Estimates for ideal, clean interfaces

With ML-r²SCAN+rVV10, we obtain for F-43m CdTe(100) on I4/mmm Na2HgO2(001) a work of separation of 0.4 J/m².
With ML-r²SCAN+rVV10, we obtain for hexagonal V2AlC(0001) on top of cubic NdZn(110) a work of separation of 3.3 J/m².
Calculations on cubic LaS(100) on top of orthorhombic RuSb2(010) with ML-r²SCAN+rVV10 (remark: this method failed a lab check: work of separation) yield a work of separation of 1.5 J/m².
With ML-r²SCAN+rVV10, we obtain for cubic YPtSb(100) on top of cubic KCl(100) a work of separation of 0.6 J/m².